Surrogate-model predictions

Fd-3m LaRu<sub>2</sub>(111) on Pm-3m NdZn(110); ML-r²SCAN+rVV10; interfacial work of separation 2.4 J/m^2
Pm-3m CoGa(110) on Fd-3m C(110); ML-r²SCAN+rVV10 (remark: this method failed a lab check: work of separation); interfacial work of separation 3.9 J/m^2